Neural-network predictions for possibly hypothetical materials (not first-principles results)

According to ML-r2SCAN+rVV10, a Cu (111) contact to monolayer WSi2N4 has an unrelaxed W_sep of 0.45 J/m2.
At the ML-r2SCAN+rVV10 with HSE06 band edges level, P6/mmm HfB2(11-20) on P42/mnm MgF2(100) (remark: this method failed a lab check) shows an E_c − E_F at the interface of 2.69 eV.
At the ML-r2SCAN with HSE06 band edges level, a silicon-on-zinc antisite in Cu2ZnSiO4 (Pmn21) (remark: further charges may be stable) shows a (0/+1) defect level above the top of the valence band of 1.65 eV.
At the ML-r2SCAN meta-GGA level, amorphous Al0.72Ta0.28O1.145N0.423 (remark: a learned potential made the glass) shows a predicted band gap including tail states of 2.86 eV.
At the ML-HSE06 hybrid DFT level, SrMo4Re2Se8 (P-1) shows a high-frequency dielectric constant of 11.5.
According to ML-r2SCAN meta-GGA, a PdRu gate on HfO2, with 4.5 O/nm² at the interface (remark: a learned potential made the glass) has a rigid work of separation of 2.24 J/m2.
At the ML-r2SCAN meta-GGA level, a Mg3La gate on Al2O3 (remark: a learned potential made the glass) shows a rigid work of separation of 2.00 J/m2.
According to ML-r2SCAN and HSE06, neodymium tin oxide (Fd-3m) has a static k value of 16.2.
According to ML-r2SCAN+rVV10, hexagonal LaCu2 (10-11) covered by rhombohedral As (0001) (remark: this method failed a lab check) has a work of separation W_sep of 1.70 J/m2.
According to ML-r2SCAN+rVV10 with HSE06 band edges, monolayer SnSe on PdBi2 (remark: this method failed a lab check) has an E_c − E_F at the interface of 0.60 eV.
According to ML-r2SCAN meta-GGA, HfTaMnZn2Pt5 (I-4m2) has a K_0 of 205 GPa.
According to ML-r2SCAN+rVV10 with HSE06 band edges, cubic CaS (100) covered by NaCl-type TbAs (100) (remark: this method failed a lab check; 4f levels left out) has an E_c − E_F at the interface of 1.32 eV.
According to ML-r2SCAN+rVV10, from the Fermi surface, Nb2VMo6 (P6/mmm) has an average plasma frequency of 6.37 eV.
According to ML-r2SCAN+rVV10 with HSE06 band edges, cubic GaSb (110) covered by L12 TmIn3 (110) (remark: this method failed a lab check; 4f levels left out) has an E_c − E_F at the interface of 0.54 eV.
At the ML-r2SCAN meta-GGA level, a (11-22)-oriented surface of KCO2 (P3121) shows a VBM depth below vacuum of 4.95 eV.
According to ML-r2SCAN meta-GGA, amorphous Zr33Fe30Co26B11 (remark: a learned potential made the glass) has a density (d) of 7.31 g/cm3.